Predictions of a model fitted to DFT for real and hypothetical materials (not first-principles results)

When Na₂LaYSe₄ [R3̄m] is calculated with ML-DFT-r2SCAN, the ε_∞ is 5.4.
We ran ML-DFT-r2SCAN on Na₂Nb₄O₁₁ [I2₁2₁2₁] and found that its ε_∞ is 5.1.
We ran ML-DFT-r2SCAN on manganese niobate [P2₁/c] and found that its ε_∞ is 5.7.
When CaNi3As4Se10 [Pmma] is calculated with ML-DFT-HSE06, the ε_∞ is 12.
We ran ML-r²SCANh on Sm₃AuO₆ [P1̄] and found that its ε_∞ is 4.5.
We ran ML-PBEsol+U on Sr₇Mo₇O₃₀ [R3̄] and found that its ε_∞ is 3.6.
We ran ML-DFT-HSE06 on CaAlTlF₆ [P2/c] and found that its ε_∞ is 2.4.
When CaSiAsP [I212121] is calculated with ML-DFT-HSE06, the ε_∞ is 9.